Estimates from a network trained on simulations for materials that may not exist (not simulated directly)

ML-HSE06 gives Gd2GeO4(CO3) (space group R-3m) an optical permittivity ε_opt of 3.41.
ML-r²SCAN+U+rVV10 and HSE06 gives iron dichloride (space group C2/m) an optical permittivity ε_opt of 3.36.
ML-r²SCAN predicts that ordered K0.25Rb0.75LiPbO3 (space group Pmm2) has an optical permittivity ε_opt of 4.17.
ML-HSE06 predicts that SiAlO3 (space group R-3) has an optical permittivity ε_opt of 3.00.
ML-r²SCAN+U+rVV10 and HSE06 predicts that Li6FeBr8 (space group I4/mmm) has an optical permittivity ε_opt of 3.35.
ML-r²SCAN gives LiGaAg3As3H16 (space group P-1) an optical permittivity ε_opt of 3.72.
ML-HSE06 gives Mg2Cr3TiS8 (space group R-3m) an optical permittivity ε_opt of 6.49.
ML-HSE06, on the structure from r²SCAN+U gives Co2Pt3O8 (space group C2/m) an optical permittivity ε_opt of 6.09.
ML-r²SCAN gives PbLuBi3Si3O13 (space group P63) an optical permittivity ε_opt of 4.23.
ML-HSE06 gives Ba2Sc2O5 (space group Pnma) an optical permittivity ε_opt of 3.73.
ML-HSE06 gives β-manganese gallium sulfide an optical permittivity ε_opt of 5.18.
ML-r²SCAN+U and HSE06 gives TiTcVO6 (space group P42nm) an optical permittivity ε_opt of 7.76.